formula; symmetry; system; theory; remark; defect formation energy at mid-gap [eV]
K4Si7GeAs12; C2/c; As vacancy, in the growth that favours it most; ML-r2SCAN with HSE06 band edges; further charges may be stable; 1.58